Ba2Hf3O8 (space group C2/m) by ML-r²SCAN -> zero-point energy 57.5 meV per atom
P4Se3S3 (space group P-3) by ML-r2SCAN+rVV10 -> zero-point energy 43.0 meV per atom
TiZn2O4 (space group R-3, #148) by ML-r²SCAN -> zero-point energy 66.0 meV per atom
V2Al3Y3O12 (space group Ia-3d, #230) by ML-r²SCAN -> zero-point energy 76 meV per atom